Estimated by a model fitted to DFT

- CaZrO3 (001) with an Ir (111) overlayer: ML-predicted r²SCAN+rVV10 (remark: this method failed a lab check: a work of adhesion's change between two substrates) work of separation 1.5 J m⁻²
- Ti2O (10-10) [P-3m1] deposited on AgAlTe2 (101) [I-42d]: ML-predicted r²SCAN+rVV10 (remark: this method failed a lab check: work of separation) work of separation 2.5 J m⁻²
- ZrSiSe (001) [P4/nmm] deposited on GaN (10-10) [P6_3mc]: ML-predicted r²SCAN+rVV10 (remark: this method failed a lab check: work of separation) work of separation 0.5 J m⁻²
- V2B3 (010) [Cmcm] deposited on IrGe (011) [Pnma]: ML-predicted r²SCAN+rVV10 work of separation 4.1 J m⁻²